Predictions of a model fitted to DFT for real and hypothetical materials (not calculations).

crystal & symmetry & theory & electron effective mass m* [m_e] \\
\hline
CaTiGe2O6 & P-1 & ML-DFT-r2SCAN & 2.8 \\